AlHf2In3O10 (No. 4) by ML-r2SCAN+U => mean sound speed 3.52 km s⁻¹
BaRb2CuF6 (P21/c) by ML-r2SCAN => mean sound speed 2.05 km s⁻¹
Ba2Ca8Ir5N (No. 216) by ML-r2SCAN => mean sound speed 1.99 km s⁻¹
Mo3V2Zn2 (No. 12) by ML-r2SCAN => mean sound speed 3.41 km s⁻¹
AuFe2Zn (No. 123) by ML-r2SCAN => mean sound speed 2.36 km s⁻¹
Al5MnPd4 (No. 123) by ML-r2SCAN => mean sound speed 3.14 km s⁻¹
AgCa5Pd6 (No. 71) by ML-r2SCAN => mean sound speed 2.09 km s⁻¹
ordered Ta0.5Nb0.5V3 (No. 123) by ML-r2SCAN => mean sound speed 2.74 km s⁻¹
Li2O5Si2 (No. 37) by ML-r2SCAN => mean sound speed 4.95 km s⁻¹
Ca4In5Mg (No. 123) by ML-r2SCAN => mean sound speed 2.35 km s⁻¹
AuBiIn4Se8 (No. 160) by ML-r2SCAN+rVV10 => mean sound speed 1.57 km s⁻¹
N2Zn (No. 88) by ML-r2SCAN => mean sound speed 2.88 km s⁻¹
KTl2RuBr8 (Pm) by ML-r2SCAN+rVV10 => mean sound speed 1.26 km s⁻¹
Au2Mg5Y (No. 71) by ML-r2SCAN => mean sound speed 2.30 km s⁻¹
Ir9Sc2Ta (No. 123) by ML-r2SCAN => mean sound speed 3.18 km s⁻¹
H6LiN3Se5Y4 (No. 62) by ML-r2SCAN+rVV10 => mean sound speed 2.71 km s⁻¹